Values estimated by a neural network for known or invented materials

- Ga<sub>3</sub>CrY<sub>3</sub>Ge<sub>2</sub> [P-62m]: ML-r2SCAN shear modulus of elasticity 57 GPa
- RaSrAl2H10 [P21/c]: ML-HSE06 estimated VBM–CBM gap 4.5 eV
- Cs<sub>2</sub>Sr<sub>2</sub>P<sub>6</sub>O<sub>18</sub>·2H<sub>2</sub>O [P2<sub>1</sub>/c]: ML-r2SCAN hole mass 24 m_0
- PbInPdRhBa [P4/nmm], (201)-oriented surface: ML-r2SCAN work function φ 3.3 eV
- AcCoLi [P6<sub>3</sub>/mmc]: ML-r²SCAN+rVV10 bulk elastic modulus 37 GPa
- Zn<sub>2</sub>SrSe<sub>3</sub> [Fdd2], strontium interstitial: ML-HSE06 (remark: further charges may be stable) acceptor ionization energy (0/1−) 2.7 eV
- K3Ba2Na3W2O14 [R-3m], Mg on Na's site: an ML model of the study of a defect (r²SCAN, against HSE06's band edges) (remark: further charges may be stable) defect formation energy at mid-gap under the most favorable growth conditions 0.0 eV
- Ag<sub>4</sub>AsPdO<sub>6</sub> [C2]: ML-HSE06 with spin-orbit coupling where it matters, over all directions electron band mass 0.9 m_0
- ordered SrSn<sub>0.5</sub>Si<sub>0.5</sub>As<sub>2</sub> [I-4], arsenic vacancy: ML-HSE06 (remark: further charges may be stable) (1+/0) thermodynamic transition level above the valence band edge 0.6 eV
- Cd9Te7Se2 [Cmc21], (110) surface, from the bulk band edges: ML-HSE06 ionization energy 5.8 eV
- Ge<sub>47</sub>Te<sub>41</sub>As<sub>12</sub> glass: ML-r²SCAN+rVV10 (remark: a learned potential made the glass) formation energy 0.1 eV/atom
- Bi<sub>3</sub>CuLi<sub>2</sub>S<sub>6</sub> [P1], temperature: 300: ML-r²SCAN+rVV10 isotopically pure average lattice thermal conductivity at 300 K (r2SCAN, BTE) 1.0 W/m·K
- WCu<sub>2</sub>S<sub>4</sub> [I-42m], oxygen incorporated on the sulfur sublattice: ML-r²SCAN+rVV10 with HSE06 band edges (remark: further charges may be stable) (1+/0) thermodynamic transition level above the valence band edge 0.0 eV
- KGdBeTe3 [Cmcm], (130) surface: ML-r²SCAN+U specific surface energy 0.3 J/m2
- SnIn<sub>5</sub>Sb<sub>2</sub>N<sub>3</sub> [Amm2], (010)-oriented surface: ML-r²SCAN+rVV10 specific surface energy 0.6 J/m2
- Rh2O3(II)-type Ga<sub>2</sub>O<sub>3</sub>, chromium incorporated on the gallium sublattice: ML-r²SCAN with HSE06 band edges (remark: further charges may be stable) acceptor ionization energy (0/1−) 4.8 eV
- P213 PtAl(100) on F-43m ThNiSn(110): ML-r²SCAN+rVV10 with HSE06 band edges (remark: this method failed a lab check) n-SBH 0.0 eV
- Ta<sub>2</sub>O<sub>5</sub>-TeO<sub>2</sub>-SiO<sub>2</sub> glass (molar ratio 43.9:48.9:7.2): ML-r²SCAN+rVV10 (remark: a learned potential made the glass) density ρ 6.5 g/cm³
- Au(001) on BAs(110) (zinc blende structure): ML-r²SCAN+rVV10 with HSE06 band edges n-SBH 1.5 eV
- Ag<sub>7</sub>Zn<sub>26</sub>NbHf [F-43m]: ML-r2SCAN shear modulus of elasticity 45 GPa
- B<sub>3</sub>AsSe<sub>2</sub> [P3m1]: ML-r²SCAN, averaged at 300 K, over all directions average effective mass of holes 0.5 m_0
- Y<sub>2</sub>CaO<sub>4</sub> [Pbcn], (001)-oriented surface, from the bulk band edges: ML-r2SCAN ionization energy 6.0 eV
- In0.5625Ga0.4375As/In0.0625Al0.3125Ga0.625As on GaAs(001): ML-HSE06+SOC (remark: this method failed a lab check) hole barrier from the first layer into the second layer 0.3 eV
- Y11ScRh35GaB24 [Cm]: ML-r2SCAN estimated VBM–CBM gap 0.0 eV